Output of a DFT surrogate for known or invented materials.

Calculations on Zr3Si2 on ZnTe(001) with ML-r2SCAN with HSE06 band edges (remark: this method failed a lab check) yield a ΦBn of 1.26 eV.
Calculations on Pb (001) on top of LaGaO3 (100) with ML-r2SCAN+rVV10 with HSE06 band edges yield a ΦBn of 1.79 eV.